ML-DFT-r2SCAN gives CuIrSm2 (P21/m, No. 11) a CIELAB lightness of 77.